## monoclinic CuMg5O6 (C2/m, monoclinic)
ML-r2SCAN+U results
predicted band gap: 1.69 eV

## rhombohedral Cs3InF6 (R-3c, rhombohedral)
ML-DFT (r2SCAN) results
predicted band gap: 6.18 eV

## tetragonal Mg11V5O16 (P4/mmm, tetragonal)
ML-r2SCAN+U results
predicted band gap: 2.14 eV

## monoclinic La8AuB2 (C2/m, monoclinic)
ML-DFT (r2SCAN) results
predicted band gap: 0.00 eV

## orthorhombic Sr2LaSn2Ge3PRh6 (Immm, orthorhombic)
ML-DFT-PBEsol results
predicted band gap: 0.00 eV

## monoclinic Ta2CrY8Al (Cm, monoclinic)
ML-DFT (r2SCAN) results
predicted band gap: 0.00 eV

## Nb2Co4Hg6Te3Ir3S (P-1)
ML-r2SCAN+rVV10 results
predicted band gap: 0.00 eV

## FeRuGa (F-43m)
ML-DFT (r2SCAN) results
predicted band gap: 0.00 eV

## trigonal Mg13NiSn3B15 (P3, trigonal)
ML-DFT (r2SCAN) results
predicted band gap: 0.00 eV

## tetragonal Ti6Ge2F (I4/mmm, tetragonal)
ML-DFT (r2SCAN) results
predicted band gap: 0.00 eV

## triclinic Mo3AlGe3Si2 (P1, triclinic)
ML-DFT-PBEsol results
predicted band gap: 0.00 eV

## trigonal Co(BrO4)2·6H2O (P-3m1, trigonal)
ML-r2SCAN+rVV10 results
predicted band gap: 1.57 eV